Estimates, from a fitted model

For each compound: ML-estimated volume per atom [Å³]; ML-estimated thermal conductivity [W/(cm K)]; ML-estimated highest phonon frequency [cm⁻¹]; ML-estimated Debye temperature [kelvin]; ML-estimated bulk modulus [GPa]
Al5Se5Cl | 23.9 0.0155 469 254 35
NaRb2BH6 | 14.89 0.0140 2115 286 17
CoK6Se4 | 32.7 0.0112 235 184 21
Mg0.5Zn0.5H4O8F2 | 10.72 0.0159 2620 345 23
RuTbC | 15.68 0.146 781 323 160
AgAs4S2N2F23 | 15.22 0.0085 1124 173 12
Rb2SmCl6 | 30.2 0.0083 279 157 14
AuCa2Si3 | 21.4 0.133 407 357 72
K2Cu3O(SeO4)3 | 14.26 0.0216 918 286 35
Rb4HgBr6 | 36.8 0.00450 163 112 13
CuI2 | 32.1 0.0148 184 134 18
C5H8AgBrK2 | 12.90 0.0113 2923 234 15
DySiPS2 | 21.7 0.0231 577 293 54
BaSm2MnO5 (I4/mcm) | 14.92 0.0187 669 349 120
Y2Ba2O7 | 15.47 0.0254 761 396 110
Al6Ho | 18.71 0.386 357 424 79
WV2SrO8 | 13.60 0.0176 1023 350 60
K2CaNb6Cl18 | 23.8 0.0142 409 214 26
Fe3Ta2Te1.2O6.8 | 13.68 0.0275 732 319 110
Yb0.92Er0.08PtIn | 21.4 0.181 188 190 100
DyS0.94Se0.06F | 16.65 0.0260 389 349 110
Co3NdB2 | 11.48 0.300 604 556 190
ZnBaB | 24.4 0.0389 550 228 39
Tl4Cu3B18S44 | 21.0 0.0235 977 233 21
K3BaSbF8 | 18.00 0.0069 513 236 27
CoZnBa3O6 | 15.26 0.0130 633 315 100
La3Pd0.8Al0.2 | 31.6 0.0128 165 150 40
Nd9Sb5O5 | 24.8 0.0230 366 236 74
LaCsO2 | 21.2 0.0194 398 270 67
InK3P2 | 31.5 0.0152 285 225 22
CePtRh4 | 16.57 0.172 254 296 200
Li3Nb3Si2O13 | 11.45 0.0231 1073 548 100